Neural-network predictions for possibly hypothetical materials:

ML-r2SCAN+rVV10 shifted to the HSE06 gap run on CsK(OH)₂ (space group P2₁) finished: optical birefringence (λ → ∞) = 0.013
ML-r2SCAN shifted to the HSE06 gap run on GeNb₃(PO₄)₆ (space group R3) finished: optical birefringence (λ → ∞) = 0.19
ML-r2SCAN shifted to the HSE06 gap run on LaYNb₂O₈ (space group I4̄) finished: optical birefringence (λ → ∞) = 0.07
ML-r2SCAN shifted to the HSE06 gap + SOC run on K₃YBi₂Se₄S₂ (space group P1̄) finished: optical birefringence (λ → ∞) = 0.4